Estimates from a network trained on simulations for real and hypothetical materials

With ML-DFT-HSE06, we obtain for Y5Al3Ga2S15 (yttrium aluminum gallium sulfide) (space group Pnma, no. 62) an electronic permittivity of 5.61.
With ML-DFT-PBEsol, we obtain for Sr2YbSn4O8Te (space group P212121, no. 19) a shear modulus of 29.0 GPa.
Calculations on oxygen-site nitrogen (N_O) in alpha-LiAlSi2O6 with ML-r²SCAN with HSE06 band edges (remark: further charges may be stable) yield a transition level above valence band (0/-1) of 2.73 eV.
Calculations on crystalline MoAlN2 on amorphous HfSiO4 with 4.5 O/nm² between them with ML-DFT-r2SCAN (remark: a learned potential made the glass) yield a unrelaxed work of separation of 3.00 J/m².
With ML-r²SCAN+rVV10, we obtain for VP2Se6 (space group R3, no. 146) an energy of formation of -0.33 eV per atom.
With ML-DFT-r2SCAN, we obtain for H-doped Mo at 650 K a free energy of segregation to grain boundaries of -0.84 eV.
Calculations on LuMn12C8O8 (space group R-3m, no. 166) with ML-DFT-r2SCAN yield a bulk modulus of 142 GPa.
Calculations on intermetallic Rh3Au4 (space group C2/m, no. 12) with ML-r²SCAN+rVV10 yield a shear modulus of 53 GPa.